# Properties predicted by machine learning (not calculations)

Calculations on MgCoIn (space group P42/mmc) with ML-r²SCAN yield a G of 45 GPa.
Calculations on P-3m1 Ta2C(01-11) on P-3m1 ZrSe2(0001) with ML-r²SCAN+rVV10 with HSE06 band edges (remark: this method failed a lab check) yield an Ec − EF at the interface of 0.2 eV.
With ML-r²SCAN, we obtain for HgAlF4 (space group P2_1/c) an electron effective mass m* of 1.1 m_0.
Calculations on Hf6N (space group P-31m) with ML-r²SCAN+rVV10 yield a formation enthalpy of -0.6 eV atom⁻¹.
With ML-r²SCAN, we obtain for B4COCl6 (space group Pnma) a formation enthalpy of -1.1 eV atom⁻¹.
With ML-r²SCAN, we obtain for Ni4Pt9 (space group C2/m) an unscreened plasma frequency of 4.5 eV.
Calculations on Bi3YN4(22-1) (space group Cm) with ML-r²SCAN+rVV10 yield an ionisation energy of 3.9 eV.
With ML-r²SCAN+rVV10, we obtain for monolayer WSe2 on RhTe2 an unrelaxed work of separation W_sep of 0.3 J/m^2.
With ML-r²SCAN, we obtain for Ti21Fe3Sb8 (space group I4/mcm) an unscreened plasma frequency of 1.7 eV.
Calculations on Bi2CdO4 (space group I4_1/amd) with ML-r²SCAN yield a high-frequency dielectric constant of 4.8.
With an ML model of the study of a defect (r²SCAN, against HSE06's band edges), we obtain for zinc at an interstitial site in Ag2CdSiS4 (space group Pmn2_1) (remark: further charges may be stable) a defect formation energy at mid-gap under the most favorable growth conditions of 2.6 eV.
Calculations on F-43m BeS(100) on I-4 Cu2ZnSnS4(100) with ML-r²SCAN+rVV10 (remark: this method failed a lab check) yield a work of separation of 1.4 J/m^2.
With ML-r²SCAN, we obtain for Nb8P(310) (space group P4_2/mnm) a workfunction of 3.8 eV.
With an ML model of a learned potential, we obtain for amorphous As21Ge4Se75 a mass density (ρ) of 4.2 g/cm3.
Calculations on the β-gallia-structured Ga2O3(100)/In(101) interface with ML-r²SCAN+rVV10 (remark: this method failed a lab check) yield a work of separation of 0.5 J/m^2.
Calculations on Cs3Li2BiAs2Te (space group Cmme) with ML-HSE06 yield a predicted energy gap of 1.3 eV.
With ML-r²SCAN+rVV10, we obtain for LaZn5(0001) grown on BP(100) (remark: this method failed a lab check) a work of separation of 2.7 J/m^2.
Calculations on Mg3Al2O6 (space group R-3m) with ML-r²SCAN yield a compression modulus of 115 GPa.
Calculations on Pd6Ge2Bi (space group P-62m) with ML-r²SCAN yield a compression modulus of 145 GPa.
Calculations on the (310) surface of Cu2NiSnO4 (space group C2/m) (from the bulk band edges) with ML-HSE06 yield an ionisation energy of 5.6 eV.
Calculations on a Si0.7Hf0.3O2/WSe2 monolayer stack with ML-r²SCAN with hybrid band edges (remark: a learned potential made the glass; this method failed a lab check) yield an electron injection barrier of 2.0 eV.
Calculations on Cu3PSe3S(20-3) (space group Cm) with ML-r²SCAN yield an ionisation energy of 5.2 eV.
Calculations on AgBiI4 (space group P4122) with ML-r²SCAN+rVV10 yield a formation enthalpy of -0.4 eV atom⁻¹.
With ML-r²SCAN+rVV10, we obtain for RuAl(110) on CeO2(111) (fluorite structure) (remark: this method failed a lab check) a work of separation of 1.9 J/m^2.
Calculations on amorphous S44Sb21Se35 with ML-r²SCAN with HSE06's shift (remark: a learned potential made the glass; this method failed a lab check) yield a predicted optical band gap (Tauc) of 1.5 eV.
Calculations on amorphous Ta0.61Ga0.18Si0.17Zn0.04O2.175 with ML-r²SCAN+rVV10 (remark: a learned potential made the glass) yield a mass density (ρ) of 6.2 g/cm3.
Calculations on CuTe (space group I4/m) with ML-r²SCAN yield a G of 10 GPa.
Calculations on amorphous As38Ge20O33Te9 with ML-r²SCAN+D3 (remark: a learned potential made the glass) yield a per-atom formation energy of -0.5 eV atom⁻¹.
Calculations on Sr10RuSe6O13 (space group Pm) with ML-r²SCAN+U yield a G of 32 GPa.
With ML-r²SCAN, we obtain for CaRhPtAl5 (space group R-3m) a compression modulus of 93 GPa.
Calculations on dysprosium substituting for ruthenium in NaRuO3 (space group Pnma) with ML-r²SCAN with HSE06 band edges (remark: further charges may be stable; 4f levels left out) yield a transition level ε(-1/0) measured from the VBM of 0.4 eV.
With ML-r²SCAN, we obtain for Ta4YP (space group I-4m2) a compression modulus of 162 GPa.